Approximate values from a learned model for real and hypothetical materials:

At the ML-r2SCAN meta-GGA level, Ti4SiP (space group P4/mcc) shows a bare Drude plasma energy of 3.10 eV. According to ML-r2SCAN meta-GGA, tetragonal V₅CoPt₄ (space group P4/mmm) has a bare Drude plasma energy of 4.32 eV. At the ML-r2SCAN meta-GGA level, monoclinic ordered Ba₂.₅Sr₀.₅Ga₂ (space group C2/m) shows a bare Drude plasma energy of 1.57 eV. According to ML-r2SCAN meta-GGA, cubic Sr₄Ru₃O₄S₄ (space group Im-3m) has a bare Drude plasma energy of 2.06 eV. According to ML-r2SCAN meta-GGA, trigonal Zn₂Ga (space group P-3m1) has a bare Drude plasma energy of 9.90 eV. According to ML-r2SCAN meta-GGA, Ca3F2Al7 (space group R-3m) has a bare Drude plasma energy of 4.26 eV. At the ML-r2SCAN+rVV10 level, CaSb (space group P-1) shows a bare Drude plasma energy of 1.41 eV. At the ML-r2SCAN meta-GGA level, NbVW6 (space group Cmmm) shows a bare Drude plasma energy of 6.72 eV. According to ML-r2SCAN meta-GGA, orthorhombic Ti₈AlPd₃ (space group Cmcm) has a bare Drude plasma energy of 3.00 eV. At the ML-r2SCAN meta-GGA level, Y2CuGa3 (space group Pmm2) shows a bare Drude plasma energy of 4.61 eV. At the ML-r2SCAN meta-GGA level, tetragonal K₃IrB (space group P4/nmm) shows a bare Drude plasma energy of 2.90 eV. According to ML-r2SCAN meta-GGA, tetragonal Ge₄CoZn (space group I422) has a bare Drude plasma energy of 3.86 eV.